Surrogate-model predictions

P6/mmm NdGa2(10-12) on Pm-3m RuAl(100) | ML-estimated r2SCAN+rVV10 | work of separation: 4.68 J/m²
TiC(100)/KNdS2(10-14) | ML-estimated r2SCAN+rVV10 (remark: this method failed a lab check: work of separation) | work of separation: 0.72 J/m²
Co2FeAl(100)/LaRh(010) | ML-estimated r2SCAN+rVV10 | work of separation: 3.1 J/m²
AgGaS2(110)/SrCaSi(001) | ML-estimated r2SCAN+rVV10 | work of separation: 1.65 J/m²